Machine-learning estimates, not calculations

estimated r2SCAN gives Mo interstitial migration in AlN (P63mc) (wurtzite, q = 0) a migration barrier of 2.41 eV.